## Sn2MgSrO6 [No. 11]
ML-r²SCAN results
strongest infrared line's intensity: 935 km/mol

## W2TeSe3 [No. 156]
ML-r2SCAN+rVV10 and r2SCAN results
strongest infrared line's intensity: 67 km/mol

## BaZrTeO6 [P312]
ML-r2SCAN and HSE06 results
strongest infrared line's intensity: 2263 km/mol

## CuBi2O4 [I41/amd]
ML-r2SCAN and HSE06 results
strongest infrared line's intensity: 1861 km/mol

## NiZn5O6 [No. 12]
ML-r2SCAN+U and HSE06 results
strongest infrared line's intensity: 2042 km/mol

## Ba3SiO [No. 62]
ML-r2SCAN+rVV10 and r2SCAN results
strongest infrared line's intensity: 1047 km/mol

## Ga2EuO4Cl [No. 123]
ML-r2SCAN and HSE06 results
strongest infrared line's intensity: 1952 km/mol

## CsBe2AlO3F2 [No. 155]
ML-r²SCAN results
strongest infrared line's intensity: 1813 km/mol

## NbFeSc2O7 [No. 74]
ML-r2SCAN+U and HSE06 results
strongest infrared line's intensity: 2398 km/mol

## Cr2V2Sr3Ba3O14 [No. 123]
ML-r2SCAN+U and HSE06 results
strongest infrared line's intensity: 8170 km/mol

## perovskite GaDyO3
ML-r2SCAN+U and HSE06 results
strongest infrared line's intensity: 725 km/mol

## CoLaSeO6 [No. 149]
ML-r2SCAN+U results
strongest infrared line's intensity: 2595 km/mol

## V2Mo2O7 [No. 227]
ML-PBEsol+U results
strongest infrared line's intensity: 5676 km/mol

## Ba3B2N4 [No. 19]
ML-r²SCAN results
strongest infrared line's intensity: 1873 km/mol

## ScLa7K8S16 [No. 44]
ML-r2SCAN+rVV10 and r2SCAN results
strongest infrared line's intensity: 2010 km/mol

## Cu2Sr3As2O5S2 [No. 139]
ML-r²SCAN results
strongest infrared line's intensity: 2358 km/mol

## Cd3Ge3Bi4Se12 [No. 2]
ML-r2SCAN+rVV10 and r2SCAN results
strongest infrared line's intensity: 1426 km/mol

## Bi2DyO4F [No. 123]
ML-r²SCAN results
strongest infrared line's intensity: 3973 km/mol

## Al2MgTe2Se2 [No. 5]
ML-r2SCAN+rVV10 and r2SCAN results
strongest infrared line's intensity: 501 km/mol

## Ga7RhO12 [P-1]
ML-r²SCAN results
strongest infrared line's intensity: 1929 km/mol

## TeI [C2/m]
ML-r2SCAN+rVV10 and r2SCAN results
strongest infrared line's intensity: 196 km/mol

## BiBa2I4N [No. 38]
ML-r2SCAN+rVV10 and r2SCAN results
strongest infrared line's intensity: 672 km/mol

## Ca4B6O12Se [I-43m]
ML-r²SCAN results
strongest infrared line's intensity: 12115 km/mol

## K3ErNb2O8 [No. 119]
ML-r²SCAN results
strongest infrared line's intensity: 3682 km/mol

## Ca9MnO8(AsO4)2 [R-3m]
ML-r2SCAN+U and HSE06 results
strongest infrared line's intensity: 2986 km/mol

## YAgBa2O6 [No. 87]
ML-r2SCAN and HSE06 results
strongest infrared line's intensity: 3106 km/mol

## Ra2Bi2O5 [P21/m]
ML-r²SCAN results
strongest infrared line's intensity: 1360 km/mol

## AlCaSr2O4H [No. 69]
ML-r²SCAN results
strongest infrared line's intensity: 1003 km/mol

## Al2BaCl8 [No. 13]
ML-r2SCAN+rVV10 and r2SCAN results
strongest infrared line's intensity: 438 km/mol

## BYO3 [No. 74]
ML-r²SCAN results
strongest infrared line's intensity: 1307 km/mol

## SnCdSbP [No. 24]
ML-r2SCAN+rVV10 and r2SCAN results
strongest infrared line's intensity: 223 km/mol

## Ag2Hg2(SO3)Cl4 [P21/m]
ML-r²SCAN results
strongest infrared line's intensity: 833 km/mol